Surrogate-model predictions

ML-predicted r2SCAN+rVV10 run on IrO2(100) [P4_2/mnm] grown on ZnGeAs2(110) [I-42d] (remark: this method failed a lab check: work of separation) finished: separation work = 1.91 J/m²
ML-predicted r2SCAN+rVV10 run on P4/mmm TiAl(110) on I4/mmm Sr2TiO4(001) (remark: this method failed a lab check: work of separation) finished: separation work = 2.08 J/m²
ML-predicted r2SCAN+rVV10 run on Fd-3m C(100) on Pm-3m CsPbBr3(110) finished: separation work = 0.65 J/m²
ML-predicted r2SCAN+rVV10 run on ZrTe2(0001) [P-3m1] grown on WC(10-10) [P-6m2] finished: separation work = 0.49 J/m²